ML estimates for known or invented materials

When a sulfur-on-arsenic substitution in CdBeSi2As4 in I-4 (Δμ at the growth limit of lowest defect ΔHf) is calculated with ML-r2SCAN with HSE06 band edges (remark: further charges may be stable), the midgap formation energy is 1.50 eV.
When Si on B's site in BaHf(BO3)2 in R-3c (in the growth that favours it most) is calculated with ML-r2SCAN with HSE06 band edges (remark: further charges may be stable), the midgap formation energy is 1.60 eV.
When a gallium-on-tin substitution in ordered MgSnAs0.5P1.5 in C2 is calculated with an ML model of the study of a defect (r2SCAN, against HSE06's band edges) (remark: further charges may be stable), the formation energy of the defect with the Fermi level at mid-gap, under growth conditions that favour it is 0.73 eV.
We ran ML-r2SCAN with HSE06 band edges on a fluorine-on-sulfur substitution in InZn2AgS4 in I-42m (Δμ at the growth limit of lowest defect ΔHf) (remark: further charges may be stable) and found that its midgap formation energy is 1.15 eV.
When a carbon-on-selenium substitution in Na2Se (disodium selenide) in Fm-3m (Δμ at the growth limit of lowest defect ΔHf) is calculated with ML-r2SCAN+rVV10 with HSE06 band edges (remark: further charges may be stable), the midgap formation energy is 3.72 eV.
When the hydrogen interstitial in BeAg2SiS4 in I-4 (Δμ at the growth limit of lowest defect ΔHf) is calculated with ML-r2SCAN with HSE06 band edges (remark: further charges may be stable), the midgap formation energy is 1.97 eV.
We ran ML-r2SCAN with HSE06 band edges on a nitrogen-on-oxygen substitution in Al5Bi3O12 in Ia-3d (Δμ at the growth limit of lowest defect ΔHf) (remark: further charges may be stable) and found that its midgap formation energy is 2.59 eV.
When Zn on S's site in BeZnS2 in Pmc21 (in the growth that favours it most) is calculated with ML-r2SCAN with HSE06 band edges (remark: further charges may be stable), the midgap formation energy is 3.34 eV.
When a nitrogen-on-oxygen substitution in Ba3PO4 in P63 (Δμ at the growth limit of lowest defect ΔHf) is calculated with ML-r2SCAN with HSE06 band edges (remark: further charges may be stable), the midgap formation energy is 0.49 eV.
We ran ML-r2SCAN with HSE06 band edges on a magnesium-on-praseodymium substitution in aragonite-type praseodymium orthoborate (Δμ at the growth limit of lowest defect ΔHf) (remark: further charges may be stable) and found that its midgap formation energy is 0.92 eV.
We ran ML-r2SCAN with HSE06 band edges on a magnesium-on-gallium substitution in Rh2O3(II)-type gallium sesquioxide (Δμ at the growth limit of lowest defect ΔHf) (remark: further charges may be stable) and found that its midgap formation energy is 1.33 eV.
When the hydrogen interstitial in ordered Sr0.75Ca0.25O in Pm-3m is calculated with an ML model of the study of a defect (r2SCAN, against HSE06's band edges) (remark: further charges may be stable), the formation energy of the defect with the Fermi level at mid-gap, under growth conditions that favour it is 1.10 eV.
We ran ML-r2SCAN+rVV10 with HSE06 band edges on an aluminum monovacancy in AlHg2RbSe4 in I222 (Δμ at the growth limit of lowest defect ΔHf) (remark: further charges may be stable) and found that its midgap formation energy is 1.48 eV.
We ran ML-r2SCAN+rVV10 with HSE06 band edges on a selenium-on-oxygen substitution in CdMoTeO6 (cadmium telluromolybdate) in P-421m (Δμ at the growth limit of lowest defect ΔHf) (remark: further charges may be stable) and found that its midgap formation energy is 1.93 eV.
We ran ML-r2SCAN+rVV10 with HSE06 band edges on As on Se's site in InSiSe3 in P-31m (in the growth that favours it most) (remark: further charges may be stable) and found that its midgap formation energy is 1.09 eV.
We ran ML-r2SCAN with HSE06 band edges on the hydrogen interstitial in ZnMg2Se2S in Cmc21 (Δμ at the growth limit of lowest defect ΔHf) (remark: further charges may be stable) and found that its midgap formation energy is 1.88 eV.
We ran ML-r2SCAN with HSE06 band edges on an indium-on-zinc substitution in ordered Mg0.5Hg0.25Zn0.25S in Cm (Δμ at the growth limit of lowest defect ΔHf) (remark: further charges may be stable) and found that its midgap formation energy is -0.17 eV.
When a lithium-on-zinc substitution in ZnGeP2 (zinc germanium diphosphide) in I-42d (Δμ at the growth limit of lowest defect ΔHf) is calculated with ML-r2SCAN with HSE06 band edges (remark: further charges may be stable), the midgap formation energy is 0.30 eV.
We ran ML-r2SCAN with HSE06 band edges on a niobium-on-titanium substitution in TiSc2CaO6 in R3 (Δμ at the growth limit of lowest defect ΔHf) (remark: further charges may be stable) and found that its midgap formation energy is -0.70 eV.
We ran ML-r2SCAN with HSE06 band edges on a strontium-on-barium substitution in Ruddlesden–Popper In2La2BaO7 (Δμ at the growth limit of lowest defect ΔHf) (remark: further charges may be stable) and found that its midgap formation energy is 0.26 eV.
We ran ML-r2SCAN+rVV10 with HSE06 band edges on antisite tellurium on the gallium sublattice in ordered Ga0.5Al0.5Te in C2/c (Δμ at the growth limit of lowest defect ΔHf) (remark: further charges may be stable) and found that its midgap formation energy is 1.29 eV.
When a nitrogen-on-carbon substitution in Al5B3C6 in Pbam is calculated with an ML model of the study of a defect (r2SCAN, against HSE06's band edges) (remark: further charges may be stable), the formation energy of the defect with the Fermi level at mid-gap, under growth conditions that favour it is -0.05 eV.
When S vacancy in MgGa4P4S in R3m (in the growth that favours it most) is calculated with ML-r2SCAN with HSE06 band edges (remark: further charges may be stable), the midgap formation energy is 1.65 eV.
We ran ML-r2SCAN with HSE06 band edges on a promethium-on-samarium substitution in PtSm2BaO5 in P4/mbm (Δμ at the growth limit of lowest defect ΔHf) (remark: further charges may be stable) and found that its midgap formation energy is -0.02 eV.
When a copper-on-gallium substitution in GaAgTeO in Cc is calculated with an ML model of the study of a defect (r2SCAN+rVV10, against HSE06's band edges) (remark: further charges may be stable), the formation energy of the defect with the Fermi level at mid-gap, under growth conditions that favour it is 1.16 eV.
When a niobium-on-hafnium substitution in HfO2 (hafnium(IV) oxide) in P21/c (Δμ at the growth limit of lowest defect ΔHf) is calculated with ML-r2SCAN with HSE06 band edges (remark: further charges may be stable), the midgap formation energy is 0.23 eV.
We ran ML-r2SCAN with HSE06 band edges on an arsenic-on-sulfur substitution in Al2BiS4 in P4/nnc (Δμ at the growth limit of lowest defect ΔHf) (remark: further charges may be stable) and found that its midgap formation energy is 0.90 eV.
We ran ML-r2SCAN+rVV10 with HSE06 band edges on an aluminum-on-silicon substitution in BaGeSiS4 in P21/m (Δμ at the growth limit of lowest defect ΔHf) (remark: further charges may be stable) and found that its midgap formation energy is 0.33 eV.
We ran an ML model of the study of a defect (r2SCAN, against HSE06's band edges) on the sulfur interstitial in Ca2SiO4 (calcium orthosilicate) in I4/mmm (remark: further charges may be stable) and found that its formation energy of the defect with the Fermi level at mid-gap, under growth conditions that favour it is 6.50 eV.
When a fluorine-on-selenium substitution in BeZnSe2 in I-42d (Δμ at the growth limit of lowest defect ΔHf) is calculated with ML-r2SCAN+rVV10 with HSE06 band edges (remark: further charges may be stable), the midgap formation energy is 2.18 eV.
We ran ML-r2SCAN+rVV10 with HSE06 band edges on a vanadium-on-cadmium substitution in ordered CdTe0.2S0.8 in I-4m2 (Δμ at the growth limit of lowest defect ΔHf) (remark: further charges may be stable) and found that its midgap formation energy is 1.02 eV.
We ran ML-r2SCAN with HSE06 band edges on a gold-on-magnesium substitution in CaMgSi2O6 (calcium magnesium disilicate) in C2/c (Δμ at the growth limit of lowest defect ΔHf) (remark: further charges may be stable) and found that its midgap formation energy is 2.11 eV.